Neural-network predictions for materials that may not exist (not calculations)

Calculations on F16GeZn7 in C2 with ML-r2SCAN yield a hole mass of 3.7 m_e.